Machine-learning estimates, not calculations

We ran estimated hybrid DFT (HSE06) on a substitutional magnesium impurity at the silicon site complexed with the iron interstitial in 4H-SiC and found that its pair binding energy (neutral defects, positive means attraction) is 3.5 eV.